Estimates for ideal, clean interfaces

crystal  method  remark  W_sep [J m-2]
tetragonal Hf2Ge(101) on top of cubic Au(100)  ML-predicted r²SCAN+rVV10  -  3.3
tetragonal RuO2(101) on top of orthorhombic InBr(010)  ML-predicted r²SCAN+rVV10  this method failed a lab check: work of separation  0.97
cubic Pt(110) on top of hexagonal V2GaC(0001)  ML-predicted r²SCAN+rVV10  -  5.95
Pd(111)/Ta-terminated Ta2AlC(0001) (211 MAX structure)  ML-predicted r²SCAN+rVV10  this method has passed no lab check, and failed one on pairs that react  5.45
monoclinic SrBi2O4(100) on top of rhombohedral KTbS2(10-14)  ML-predicted r²SCAN+rVV10  -  0.32
orthorhombic TiGe2(001) on top of tetragonal CuAu(001)  ML-predicted r²SCAN+rVV10  -  2.85
rhombohedral ZnPtF6(01-12) on top of monoclinic SnNb2O6(100)  ML-predicted r²SCAN+rVV10  -  0.36
tetragonal CoPt(100) on top of tetragonal W2B(001)  ML-predicted r²SCAN+rVV10  -  5.56
cubic DyH2(111) on top of rhombohedral Ti8C5(0001)  ML-predicted r²SCAN+rVV10  -  2.85
Pm-3m HoHg(100) on I4/mcm Ni2B(101)  ML-predicted r²SCAN+rVV10  -  3.74
P-3m1 Ta2C(10-10) on Cmce LaOS(201)  ML-predicted r²SCAN+rVV10  this method failed a lab check: work of separation  2.97
orthorhombic Ga(001) on top of cubic GaN(110)  ML-predicted r²SCAN+rVV10  this method failed a lab check: work of separation  1.81
cubic YNi2(111) on top of orthorhombic CaBr2(110)  ML-predicted r²SCAN+rVV10  this method failed a lab check: work of separation  0.95
orthorhombic Cu3Al(100) on top of tetragonal RuO2(100)  ML-predicted r²SCAN+rVV10  -  2.65
cubic SmRh(110) on top of cubic MgPd(100)  ML-predicted r²SCAN+rVV10  -  2.73
cubic Co2MnGa(100) on top of cubic Na2Se(111)  ML-predicted r²SCAN+rVV10  this method failed a lab check: work of separation  0.7